sodium metaphosphate (NaPO$_3$) (space group No. 2), H interstitial (H$_\text{i}$), in the growth that favours it most by ML-r²SCAN with HSE06 band edges (remark: further charges may be stable) -> formation energy with Fermi level in mid gap 1.57 eV
W3AlC2 (space group P63/mmc) by ML-DFT-r2SCAN -> mean linear thermal expansion at 300 K 6.2 ppm/K
C solute in Ir at 600 K by ML-DFT-r2SCAN -> free energy of segregation to grain boundaries -1.21 eV
amorphous Ga21Al5Te53Sn21 by ML-r²SCAN+rVV10 (remark: a learned potential made the glass) -> density 5.54 g/cm³
Mg in Al at 450 K by ML-DFT-r2SCAN -> free energy of segregation to grain boundaries -0.34 eV
Os(10$\bar{1}$0)/1L-WSi$_2$N$_4$ junction by ML-r²SCAN+rVV10 with HSE06 band edges (remark: this method failed a lab check) -> electron barrier 1.12 eV
As in Rh at 550 K by ML-DFT-r2SCAN -> free energy of segregation to grain boundaries -0.88 eV
GaP–GaAs heterointerface, strained to Al$_{0.1875}$Ga$_{0.8125}$P (001) by ML-HSE06 with spin–orbit coupling (remark: this method failed a lab check) -> electron barrier from the first layer into the second -0.07 eV